Machine-learning estimates, not calculations

surrogate r2SCAN+rVV10 gives trigonal La2O3(0001)/GeSb2Te4(0001) an ideal work of separation of 0.28 J/m^2.
surrogate r2SCAN+rVV10 gives Pd4S(100)/ZnSe(110) (remark: this method failed a lab check: work of separation) an ideal work of separation of 1.47 J/m^2.
surrogate r2SCAN+rVV10 predicts that R-3m RbLaS2(0001) on Cmc21 Ag5SbS4(110) has an ideal work of separation of 0.31 J/m^2.
surrogate r2SCAN+rVV10 gives Ti2N(110)/WC(10-10) an ideal work of separation of 5.04 J/m^2.
surrogate r2SCAN+rVV10 predicts that LuRh2(110)/Al(100) has an ideal work of separation of 4.27 J/m^2.
surrogate r2SCAN+rVV10 predicts that Pm-3m ScPd3(100) on P-6m2 WN(10-10) has an ideal work of separation of 3.01 J/m^2.
surrogate r2SCAN+rVV10 gives HfN(100)/HfSe2(0001) (remark: this method failed a lab check: work of separation) an ideal work of separation of 1.46 J/m^2.
surrogate r2SCAN+rVV10 predicts that ZrMo2(110)/KCl(110) (remark: this method failed a lab check: work of separation) has an ideal work of separation of 0.79 J/m^2.
surrogate r2SCAN+rVV10 predicts that Ta2C(0001)/rhombohedral Al2O3(01-12) (remark: this method failed a lab check: work of separation) has an ideal work of separation of 2.32 J/m^2.
surrogate r2SCAN+rVV10 gives TaRu(111)/RbTbSe2(10-11) (remark: this method failed a lab check: work of separation) an ideal work of separation of 1.5 J/m^2.
surrogate r2SCAN+rVV10 gives RhF3(01-12)/SrMg2Sb2(0001) an ideal work of separation of 2 J/m^2.
surrogate r2SCAN+rVV10 gives RbLaO2(0001)/cubic ZrO2(111) an ideal work of separation of 0.36 J/m^2.
surrogate r2SCAN+rVV10 predicts that Ba2ZnN2(001)/Cu2ZnGeTe4(001) has an ideal work of separation of 1.54 J/m^2.
surrogate r2SCAN+rVV10 gives PbO(100)/SnNb2O6(100) an ideal work of separation of 0.3 J/m^2.
surrogate r2SCAN+rVV10 gives Ti2AlC(0001)/Sr2NBr(10-14) (remark: this method failed a lab check: work of separation) an ideal work of separation of 0.92 J/m^2.
surrogate r2SCAN+rVV10 predicts that ZrGe(010)/NbTe2(10-1) has an ideal work of separation of 1.18 J/m^2.